Approximate values from a learned model for known or invented materials (not calculations):

We ran ML-r2SCAN meta-GGA on a dilute W solute in body-centered tetragonal In and found that its enthalpy of dissolution of the solute from its elemental form is 3.1 eV. When amorphous B32In30W26Sn12 oxide is calculated with ML-r2SCAN+rVV10 (remark: a learned potential made the glass), the formation energy is -2.1 eV/atom. When amorphous zirconium-sulfur (15 at.% Zr and 85 at.% S) is calculated with ML-r2SCAN with HSE06's shift (remark: a learned potential made the glass; this method failed a lab check), the estimated optical band gap (Tauc) is 2.1 eV. When Rh4Ge3Sb6Se3 [R-3, rhombohedral] is calculated with ML-r2SCAN+rVV10, the bulk elastic modulus is 103 GPa.